ML-r2SCAN+rVV10 with HSE06 band edges predicts that the InSe(0001) [R3m]/Pr2O3(0001) [P-3m1] heterointerface (remark: 4f levels left out) has a valence band offset ΔEv (positive if lower in Pr2O3) of 0.79 eV.
ML-r2SCAN+rVV10 with HSE06 band edges predicts that Pm-3m KHgF3(110) on R-3c Al2O3(01-12) has a valence band offset ΔEv (positive if lower in Al2O3) of 0.44 eV.
ML-r2SCAN+rVV10 with HSE06 band edges gives the ZrO2(100) [P4_2/nmc]/BaSnO3(100) [Pm-3m] heterointerface a valence band offset ΔEv (positive if lower in BaSnO3) of -0.27 eV.
ML-r2SCAN+rVV10 with HSE06 band edges predicts that P63/mmc CuScO2(11-20) on R3m InGaZnO4(11-20) has a valence band offset ΔEv (positive if lower in InGaZnO4) of 1.56 eV.
ML-r2SCAN+rVV10 with HSE06 band edges gives P-43n Ag3PO4(100) on P-4m2 Si3Ge(112) [diamond structure (110)] a valence band offset ΔEv (positive if lower in Si3Ge) of -1.28 eV.
ML-r2SCAN+rVV10 with HSE06 band edges gives the MgSe(100) [Fm-3m]/HoNiSb(110) [F-43m] heterointerface (remark: 4f levels left out) a valence band offset ΔEv (positive if lower in HoNiSb) of -2.05 eV.
ML-r2SCAN+rVV10 with HSE06 band edges gives the BaTiO3(100) [Amm2]/ZnTe(110) [F-43m] heterointerface a valence band offset ΔEv (positive if lower in ZnTe) of -2.46 eV.
ML-r2SCAN+rVV10 with HSE06 band edges gives Pn-3m Ag2O(110) on Fd-3m C(100) a valence band offset ΔEv (positive if lower in C) of 0.62 eV.
ML-r2SCAN+rVV10 with HSE06 band edges gives Cmc21 ZrGeTe4(010) on Fm-3m Na2S(111) a valence band offset ΔEv (positive if lower in Na2S) of 0.66 eV.
ML-r2SCAN+rVV10 with HSE06 band edges gives the ZnSe(110) [F-43m]/RbAlF4(001) [P4/mbm] heterointerface a valence band offset ΔEv (positive if lower in RbAlF4) of 1.28 eV.
ML-r2SCAN+rVV10 with HSE06 band edges gives F-43m GaAs(110) on P4/nmm CaHI(001), fit 2 a valence band offset ΔEv (positive if lower in CaHI) of 1.52 eV.
ML-r2SCAN+rVV10 with HSE06 band edges gives the AlGaAs2(100) [P-4m2] [zincblende (110)]/Ag2ZnSnS4(001) [I-42m] heterointerface a valence band offset ΔEv (positive if lower in Ag2ZnSnS4) of -0.07 eV.
ML-r2SCAN+rVV10 with HSE06 band edges predicts that C2/m ZnV2O6(001) on I-43d Bi4Ge3O12(100), fit 2 has a valence band offset ΔEv (positive if lower in Bi4Ge3O12) of -0.09 eV.
ML-r2SCAN+rVV10 with HSE06 band edges gives the KMgF3(100) [Pm-3m]/InSe(0001) [P6_3/mmc] heterointerface a valence band offset ΔEv (positive if lower in InSe) of -3.45 eV.
ML-r2SCAN+rVV10 with HSE06 band edges predicts that the MgO(100) [Fm-3m]/SrZn2As2(0001) [P-3m1] heterointerface has a valence band offset ΔEv (positive if lower in SrZn2As2) of -2.75 eV.
ML-r2SCAN+rVV10 with HSE06 band edges gives the XeF3(010) [P2_1/c]/SiHf2N4(100) [Pn-3m] heterointerface a valence band offset ΔEv (positive if lower in SiHf2N4) of -1.55 eV.